Machine-learning estimates, not calculations

According to estimated HSE06, the La_Hf–Cu_Hf center in HfO2 (hafnium dioxide) in No. 29 (remark: shallow levels aren't counted) has a trap level Et − Ev (0/-1) of 1 eV.